Learned estimates of DFT results for materials that may not exist

* Ga0.1875In0.8125As–In0.25Al0.75As0.375P0.625 heterointerface, strained to InP (001): ML-HSE06 + spin-orbit coupling (remark: this method failed a lab check) conduction band step from In0.8125Ga0.1875As to In0.25Al0.75As0.375P0.625 0.70 eV
* InAs0.25P0.75/AlAs on In0.625Ga0.375P(001): ML-HSE06 + spin-orbit coupling (remark: this method failed a lab check) conduction band step from InAs0.25P0.75 to AlAs 0.44 eV
* In0.0625Al0.5Ga0.4375As–Al0.5Ga0.5As0.4375Sb0.5625 heterointerface, strained to InP (001): ML-HSE06 + spin-orbit coupling (remark: this method failed a lab check) conduction band step from In0.0625Al0.5Ga0.4375As to Al0.5Ga0.5As0.4375Sb0.5625 0.35 eV
* Al0.8125Ga0.1875As/In0.875Ga0.125As on GaAs(001): ML-HSE06 + spin-orbit coupling (remark: this method failed a lab check) conduction band step from Al0.8125Ga0.1875As to In0.875Ga0.125As -0.82 eV
* MgS–O heterointerface, strained to Si0.9375Sn0.0625 (001): ML-HSE06 + spin-orbit coupling (remark: this method failed a lab check) conduction band step from MgS to O -0.66 eV
* Ge0.53125Si0.46875–Ge0.78125Si0.21875 heterointerface, strained to Si (001): ML-HSE06 + spin-orbit coupling (remark: this method failed a lab check) conduction band step from Si0.46875Ge0.53125 to Si0.21875Ge0.78125 0.10 eV
* In0.375Al0.4375Ga0.1875As–Ga0.875Al0.125Sb heterointerface, strained to GaSb (001): ML-HSE06 + spin-orbit coupling (remark: this method failed a lab check) conduction band step from In0.375Al0.4375Ga0.1875As to Al0.125Ga0.875Sb 0.49 eV
* In0.9375Ga0.0625As0.9375Sb0.0625–In0.25Al0.75As0.8125Sb0.1875 heterointerface, strained to InAs (001): ML-HSE06 + spin-orbit coupling (remark: this method failed a lab check) conduction band step from In0.9375Ga0.0625As0.9375Sb0.0625 to In0.25Al0.75As0.8125Sb0.1875 0.97 eV
* Ga0.1875Al0.8125As–GaSb0.25As0.75 heterointerface, strained to In0.5625Ga0.4375As (110): ML-HSE06 + spin-orbit coupling (remark: this method failed a lab check) conduction band step from Al0.8125Ga0.1875As to GaAs0.75Sb0.25 -0.54 eV
* Ga0.125Al0.875As–ZnSe heterointerface, strained to GaAs (110): ML-HSE06 + spin-orbit coupling (remark: this method failed a lab check) conduction band step from Al0.875Ga0.125As to ZnSe -0.23 eV
* InP0.6875As0.3125–InP0.625As0.375 heterointerface, strained to InAs0.75P0.25 (001): ML-HSE06 + spin-orbit coupling (remark: this method failed a lab check) conduction band step from InAs0.3125P0.6875 to InAs0.375P0.625 -0.03 eV
* AlAs0.0625P0.9375/In0.1875Al0.8125As0.3125P0.6875 on GaAs(001): ML-HSE06 + spin-orbit coupling (remark: this method failed a lab check) conduction band step from AlAs0.0625P0.9375 to In0.1875Al0.8125As0.3125P0.6875 0.27 eV
* Ga0.25Al0.75N–Zn0.9375Mg0.0625O heterointerface, strained to Mg0.0625Zn0.9375O (0001): ML-HSE06 + spin-orbit coupling (remark: this method failed a lab check) conduction band step from Al0.75Ga0.25N to Mg0.0625Zn0.9375O -1.13 eV
* Sn0.0625Ge0.9375–Ge0.1875Si0.8125 heterointerface, strained to Si0.25Ge0.75 (001): ML-HSE06 + spin-orbit coupling (remark: this method failed a lab check) conduction band step from Ge0.9375Sn0.0625 to Si0.8125Ge0.1875 -0.54 eV
* Zn0.375Mg0.625S0.1875Te0.8125–Zn0.6875Mg0.3125Se0.625Te0.375 heterointerface, strained to In0.6875Ga0.3125As (001): ML-HSE06 + spin-orbit coupling (remark: this method failed a lab check) conduction band step from Zn0.375Mg0.625S0.1875Te0.8125 to Zn0.6875Mg0.3125Se0.625Te0.375 -0.40 eV
* Zn0.75Cd0.25O–Ga0.5Al0.5N heterointerface, strained to GaN (0001): ML-HSE06 + spin-orbit coupling (remark: this method failed a lab check) conduction band step from Cd0.25Zn0.75O to Al0.5Ga0.5N 1.49 eV